- amorphous As$_{26}$S$_{7}$Se$_{67}$: ML-r2SCAN with HSE06's shift (remark: a learned potential made the glass; this method failed a lab check) predicted band gap energy by the Tauc method 1.56 eV
- amorphous Ta80Hf17Si3 oxide: ML-r2SCAN with HSE06's shift (remark: a learned potential made the glass; this method failed a lab check) predicted band gap energy by the Tauc method 4.73 eV
- amorphous Ga29La71: ML-r2SCAN with HSE06's shift (remark: a learned potential made the glass; this method failed a lab check) predicted band gap energy by the Tauc method 2.13 eV
- amorphous Ba$_{0.54}$Hf$_{0.46}$O$_{1.46}$: ML-r2SCAN with HSE06's shift (remark: a learned potential made the glass; this method failed a lab check) predicted band gap energy by the Tauc method 5.00 eV
- amorphous As$_{32}$Se$_{33}$Si$_{35}$: ML-r2SCAN with HSE06's shift (remark: a learned potential made the glass; this method failed a lab check) predicted band gap energy by the Tauc method 1.72 eV
- amorphous Hf46Si46Ti8 oxide: ML-r2SCAN with HSE06's shift (remark: a learned potential made the glass; this method failed a lab check) predicted band gap energy by the Tauc method 4.61 eV
- amorphous Hf$_{0.57}$Si$_{0.36}$Ta$_{0.07}$O$_{2.035}$: ML-r2SCAN with HSE06's shift (remark: a learned potential made the glass; this method failed a lab check) predicted band gap energy by the Tauc method 5.46 eV
- amorphous TiSiYBO$_{x}$N$_{y}$ (Ti:Si:Y:B = 44:33:12:11, O:N = 95:5): ML-r2SCAN with HSE06's shift (remark: a learned potential made the glass; this method failed a lab check) predicted band gap energy by the Tauc method 4.13 eV